Q: What does ML-r2SCAN give for monoclinic Bi3As5Ir3Pt (space group P21/c, #14)?
A: The lattice vibrational free energy at 100 K is 21.5 meV atom⁻¹.